The (101) surface of Co3La (I4/mcm) was studied in ML-RPBE, where its adsorption energy of H by RPBE equals -0.52 eV.

Ba8Mn8O23 (310) (Cm) was studied in ML-DFT-r2SCAN, where its adsorption energy of OH by r2SCAN equals -0.30 eV.

Within ML-RPBE, ordered Ga0.5Al0.5Sb (112) (P-4m2) is found to have an adsorption energy of O by RPBE of -0.05 eV.

Within an ML model of the study of adsorption in HSE06+D4 (starting from r2SCAN+rVV10's structures), ordered Mg0.5Cd0.5S (112) (P-4m2) is found to have an adsorption energy of CO by HSE06+D4 of -0.54 eV.

The (11-1) surface of Cu4TeS5 (P-1) was studied in an ML model of the study of adsorption in HSE06+D4 (starting from r2SCAN+rVV10's structures), where its adsorption energy of O by HSE06+D4 equals 1.83 eV.

Within an ML model of the study of adsorption in HSE06+D4 (starting from r2SCAN's structures), Sr2Ag3Zn2 (11-1) (C2/m) is found to have an adsorption energy of O by HSE06+D4 of -1.25 eV.

HfZr2CSe2 (01-12) (P3m1) was studied in ML-RPBE, where its adsorption energy of C by RPBE equals 2.21 eV.

Co2CuRh2Ga (001) (P4/mmm) was studied in an ML model of the study of adsorption in HSE06 (starting from r2SCAN's structures), where its adsorption energy of H by HSE06 equals -0.46 eV.

Within ML-RPBE, the (110) surface of SrMnAl3 (Cmcm) is found to have an adsorption energy of CO by RPBE of -0.89 eV.

LaBeH5 (010) (Imm2) was studied in ML-DFT-r2SCAN, where its adsorption energy of H by r2SCAN equals 0.39 eV.

The (10-10) surface of Sc2GeN (P63/mmc) was studied in ML-RPBE, where its adsorption energy of CO by RPBE equals -0.84 eV.

Zr6PdTe2 (10-10) (P-62m) was studied in ML-RPBE, where its adsorption energy of COOH by RPBE equals -2.37 eV.

ScHf3Si4 (001) (Pm) was studied in ML-RPBE, where its adsorption energy of H by RPBE equals -0.26 eV.

The (112) surface of NbNi (P4/mmm) was studied in ML-RPBE, where its adsorption energy of C by RPBE equals 1.17 eV.

MgRu3Sn6 (001) (P4/mmm) was studied in ML-RPBE, where its adsorption energy of N by RPBE equals 0.63 eV.

Within an ML model of the study of adsorption in HSE06+D4 (starting from r2SCAN's structures), the (100) surface of iron digermanide (FeGe2) (C2/m) is found to have an adsorption energy of H2O by HSE06+D4 of -0.33 eV.